Estimates, from a fitted model

Columns: ML-estimated highest phonon frequency [cm-1]; ML-estimated Debye characteristic temperature [kelvin]
Rb2Cs4Si2GeF18 | 742, 190
Co0.09Cu0.91Cr2O4 | 672, 520
Gd1.99Lu0.01O3 | 582, 370
Nb2FeCd3O9 | 769, 400
ReH8Cl6N2 | 2296, 230
Ga1.9In0.1SSe2 | 378, 250
PtNa2Cl4 | 337, 190
CuI2 (copper(II) iodide) | 184, 130
Cs2SnF6 (cesium hexafluorostannate) | 564, 170
WNa3O8 | 940, 320
Nb10Si6O | 498, 490
PbS0.71Mo0.29O4 | 1223, 250
TiV1.5Co0.5O5 | 778, 560
MnF7 | 812, 240
Ta0.96Nd0.04 | 209, 250
HfS1.1Se0.9 | 310, 210